Ta3As (#86), (130) surface plane by ML-DFT (r2SCAN) -> electron work function 3.81 eV
V3Pd/InGaP2(001) interface by ML-r2SCAN with HSE06 band edges (remark: this method failed a lab check) -> Ec − EF at the interface 0.82 eV
Gd2IrO5 (#84) by ML-DFT (r2SCAN) -> electron-phonon resistivity at 300 K 81 uOhm cm
Mo2Ir2Sn (Immm) by ML-DFT (r2SCAN) -> shear modulus 107 GPa
trigonal GeO2(10-11) on top of trigonal Nd2O2Se(01-11), fit 2 by ML-r2SCAN+rVV10 with HSE06 band edges (remark: 4f levels left out) -> valence band offset Ev(film) − Ev(substrate) -3.16 eV
La2Bi3PtAu (#166) by ML-r2SCAN+rVV10 -> ωp 2.17 eV
Cu3GaAl2Se6 (#5), Pd_Al center, at the chemical potential limit most favorable to the defect by ML-r2SCAN with HSE06 band edges (remark: further charges may be stable) -> formation energy (EF = Eg/2) 1.20 eV
amorphous SiO2/HfO2 with a mixed-oxide dipole layer (50% B, 50% Bi) by ML-DFT (r2SCAN) (remark: a learned potential made the glass; this method failed a lab check; the HfO2 is largely crystalline) -> ΔVt -0.603 V
PaIBr6 (C2/m), (11-1) surface, from the bulk band edges by ML-r2SCAN+rVV10 -> ionization potential (IP) 6.90 eV
ThTi4GaFe2P4 (#62) by ML-DFT (r2SCAN) -> shear modulus 88 GPa
Sb2Se5 (C2/m), (10-1) surface, from the bulk band edges by ML-r2SCAN+rVV10 -> ionization potential (IP) 5.18 eV
a-Ge0.8Ga0.2O1.9/Ge insulator-semiconductor interface by ML-r2SCAN with hybrid band edges (remark: a learned potential made the glass; this method failed a lab check) -> conduction-edge offset (insulator relative to the semiconductor) 1.18 eV
tetragonal TlInSe2(211) on top of tetragonal SnO2(110) by ML-r2SCAN+rVV10 with HSE06 band edges -> valence band offset Ev(film) − Ev(substrate) 2.96 eV
Lu5Si3/Si(001) interface, with Se segregated at the interface by ML-DFT (r2SCAN) -> interface energy per unit area 0.41 J/m^2
Cu2ZnGeSe2S2 (#5), V_Se center, at the chemical potential limit most favorable to the defect by ML-r2SCAN with HSE06 band edges (remark: further charges may be stable) -> formation energy (EF = Eg/2) 1.62 eV
InSnTaO6 (#1) by ML-DFT (r2SCAN) -> εs 18.2
Mg2Al6Fe9Co23 (#72), (100) surface plane by ML-DFT (r2SCAN) -> electron work function 4.68 eV
SrCoPb2 (#11), (100) surface plane by ML-DFT (r2SCAN) -> surface formation energy 0.54 J/m^2
HfRu2Se6 (#58), (Hf_Se + Se_Hf) defect complex, charge: 0 by ML-DFT (r2SCAN) -> close anti-site pair energy 4.43 eV
ZnCd3Fe4Bi4O20 (#14) by ML-r2SCAN+rVV10 -> ΔEf -1.30 eV per atom
BaGa8Fe8Au3 (#15) by ML-r2SCAN+rVV10 -> predicted electronic band gap 0.00 eV
Ba2HgO2Br2 (C2/m), (010) surface by ML-DFT (r2SCAN) -> ionization potential (IP) 5.55 eV
SrAu3Lu4O12 (Im-3) by ML-hybrid DFT (HSE06) -> predicted electronic band gap 0.00 eV
monolayer SnSe2 on CuZn(110) by ML-r2SCAN+rVV10 with HSE06 band edges (remark: this method failed a lab check) -> Ec − EF at the interface 0.28 eV
YZrONS (P3m1) by ML-DFT (r2SCAN) -> ΔEf -2.69 eV per atom
La2Au4SnIn (#123) by ML-DFT (r2SCAN) -> ΔEf -0.71 eV per atom
Cs2MnSnTe4 (Fddd) by ML-r2SCAN+rVV10 (remark: without LO-TO splitting) -> highest optical phonon frequency at Γ 214 1/cm
Rb2Al2O3Br2 (#12) by ML-hybrid DFT (HSE06) -> high-frequency dielectric constant 2.48
SrZr0.25Sn0.75O3/BaTiO3 on BaSnO3(001) by an ML model of a dielectric-dependent hybrid with spin–orbit coupling (remark: this method failed a lab check) -> valence band offset Ev(first layer) − Ev(second layer) -0.90 eV
Zr(0001) on Ca-ended CaSnO3(010) (orthorhombic perovskite structure) by ML-r2SCAN+rVV10 with HSE06 band edges -> Ec − EF at the interface -0.02 eV
Gd3ZnInS7 (P63) by ML-r2SCAN and HSE06 -> high-frequency dielectric constant 6.33
Hf3Ni4Ge2 (#189) by ML-DFT (r2SCAN) -> electron-phonon resistivity at 300 K 61 uOhm cm